Predictions of a model fitted to DFT for possibly hypothetical materials.

Within ML-DFT (PBEsol), Li2CuW2O8 [#2] is found to have a formation energy from the elements of -1.98 eV/atom.
KAl7Sn2F30 [#166] was studied in ML-r2SCAN meta-GGA, where its formation energy from the elements equals -3.53 eV/atom.
Within ML-r2SCAN+U, SrMn2O3 [#71] is found to have a formation energy from the elements of -2.34 eV/atom.
Within ML-r2SCAN meta-GGA, Fe3Si3Pd3Rh2 [#8] is found to have a formation energy from the elements of -0.45 eV/atom.